Estimates from a network trained on simulations for real and hypothetical materials (not simulated directly).

ML-r²SCAN+rVV10 with HSE06 band edges run on 1L-PtS2 on a Cd(0001) electrode (remark: this method failed a lab check) finished: electron barrier = 0.6 eV
ML-r²SCAN+rVV10 with HSE06 band edges run on MoNa2S4 [I-42m, #121], vacant Na site (remark: further charges may be stable) finished: transition level above valence band (0/-1) = 0.6 eV